Rough figures, taken from calculations and perturbed at random

A single Be atom replacing Ga paired with a vacant N site at nearest-neighbour distance in wurtzite GaN (P63mc) was studied in approximate HSE06, where its binding energy evaluated at the valence band's top equals 2.39 eV.
Within approximate HSE06, one Sn atom in place of a host Hf atom adjacent to the Hf vacancy in m-HfO2 (remark: Sn_Hf–v_Hf(-4) may not be converged; Sn_Hf–v_Hf can rearrange into a lower defect; v_Hf(-4) may not be converged) is found to have a binding energy (positive if they attract) (Fermi level at mid-gap) of 0.1 eV.
A single C interstitial in the first coordination shell of one N atom in place of a host C atom in C (Fd-3m) was studied in approximate HSE06, where its fixed-charge binding energy for N_C(0) + C_i(-1) → N_C–C_i(-1) equals 5.86 eV.
The first-neighbour pair formed by the Sc-on-Hf substitution and the Mg-on-Hf substitution in HfZrO4 (Pc) (an ordered alloy) was studied in approximate HSE06 (remark: the host may rearrange around Mg_Hf–Sc_Hf(+2); the host may rearrange around Mg_Hf(+1); a lower state of Mg_Hf(+1) may be missing; the host may rearrange around Sc_Hf(+1)), where its pair binding energy for a Fermi level at the host's own trapped hole's level equals 1.3 eV.
Within approximate HSE06, the F interstitial and interstitial C side by side in c-Si is found to have a complex binding energy with E_F at mid-gap of 1.43 eV.
Within approximate HSE06, the 1NN complex of As at a site normally held by Si with interstitial O in α-quartz SiO2 (P3221) is found to have a complex binding energy for total charge 0 of 1.86 eV.
Within approximate HSE06, interstitial H next to La substituting for Ca in fluorite CaF2 (remark: the host may rearrange around La_Ca–H_i(-2); the host may rearrange around La_Ca(-1)) is found to have a stabilization energy of the pair in La_Ca(-1) + H_i(-1) → La_Ca–H_i(-2) of 0.06 eV.
A complex of H at an interstitial site and the V_Se defect at nearest-neighbour separation in 2H-WSe2 was studied in approximate HSE06, where its reaction energy gain for v_Se(-1) + H_i(+1) → v_Se–H_i(0) equals 1.9 eV.